* Sr3Cu7Zn4 (space group C2/m): ML-r2SCAN meta-GGA unscreened plasma energy of free electrons 4.4 eV
* NbCo3Ni4 (space group I4/mmm): ML-r2SCAN meta-GGA unscreened plasma energy of free electrons 3.8 eV
* CaZnIn2 (space group Cmcm): ML-r2SCAN meta-GGA unscreened plasma energy of free electrons 4.6 eV
* Y2Pt3Al (space group Fmmm): ML-r2SCAN meta-GGA unscreened plasma energy of free electrons 3.9 eV
* Ta3CSe3 (space group R-3): ML-r²SCAN+rVV10 unscreened plasma energy of free electrons 1.9 eV
* SrPd3Hf8 (space group R3m): ML-r2SCAN meta-GGA unscreened plasma energy of free electrons 2.3 eV
* Cd25Cu9Ag6 (space group I4/mcm): ML-r2SCAN meta-GGA unscreened plasma energy of free electrons 5.3 eV
* Ni2Ge3 (space group R-3c): ML-r2SCAN meta-GGA unscreened plasma energy of free electrons 4.1 eV
* SrPdSn2Zn (space group I4mm): ML-r2SCAN meta-GGA unscreened plasma energy of free electrons 5.3 eV
* Ca2Rh3CuSi4 (space group P-4m2): ML-r2SCAN meta-GGA unscreened plasma energy of free electrons 4.5 eV
* CaNiSn4 (space group I4/mcm): ML-r2SCAN meta-GGA unscreened plasma energy of free electrons 4.2 eV
* Y3RuAg (space group C2/m): ML-r2SCAN meta-GGA unscreened plasma energy of free electrons 2.5 eV
* La2Pd6SnP (space group R-3m): ML-r2SCAN meta-GGA unscreened plasma energy of free electrons 3.1 eV
* Sr3La2Y6 (space group Im-3m): ML-r2SCAN meta-GGA unscreened plasma energy of free electrons 1.9 eV
* Ti3CS2 (space group P-1): ML-r2SCAN meta-GGA unscreened plasma energy of free electrons 2.5 eV
* YSbAs (space group P6_3/mmc): ML-r2SCAN meta-GGA unscreened plasma energy of free electrons 3.6 eV
* CaSc2Si2 (space group P2/c): ML-r2SCAN meta-GGA unscreened plasma energy of free electrons 1.7 eV
* Sr2Ta2Pd9Au7 (space group P3): ML-r2SCAN meta-GGA unscreened plasma energy of free electrons 2.8 eV
* ErCo15SiNi4Pb (space group I4mm): ML-r2SCAN meta-GGA unscreened plasma energy of free electrons 3.5 eV
* Sr2Pd3As (space group R-3m): ML-r2SCAN meta-GGA unscreened plasma energy of free electrons 4.5 eV
* Be2Pd3Ge2 (space group C2/m): ML-r2SCAN meta-GGA unscreened plasma energy of free electrons 4.9 eV
* Hf3Mn2Co (space group P4/mmm): ML-r2SCAN meta-GGA unscreened plasma energy of free electrons 3.9 eV
* Sc5ZnIn4 (space group P4/mmm): ML-r2SCAN meta-GGA unscreened plasma energy of free electrons 3.3 eV
* Sr2Ta9CoAg3Sn19Ru24 (space group I-4m2): ML-r2SCAN meta-GGA unscreened plasma energy of free electrons 1.9 eV
* Ti6RuAs2 (space group P-62m): ML-r2SCAN meta-GGA unscreened plasma energy of free electrons 2.7 eV
* Ca4AlBi8Pb3 (space group P-3): ML-r2SCAN meta-GGA unscreened plasma energy of free electrons 3.7 eV
* CaZrCu2 (space group Cmcm): ML-r2SCAN meta-GGA unscreened plasma energy of free electrons 3.1 eV
* Ti2PdGe2 (space group C2/m): ML-r2SCAN meta-GGA unscreened plasma energy of free electrons 2.3 eV
* Ba2Cu6P5 (space group I4/mmm): ML-r2SCAN meta-GGA unscreened plasma energy of free electrons 3.7 eV
* K7BaFe8Se8S8 (space group P-4m2): ML-r²SCAN+rVV10 unscreened plasma energy of free electrons 1.0 eV
* Sc3NiMg2Ag3 (space group P-62m): ML-r2SCAN meta-GGA unscreened plasma energy of free electrons 3.7 eV
* VSi8 (space group I4/mmm): ML-r2SCAN meta-GGA unscreened plasma energy of free electrons 3.7 eV